Estimates, from a fitted model

Typical ML-estimated band gap of Tb2ScO4F: 5.34 electron volts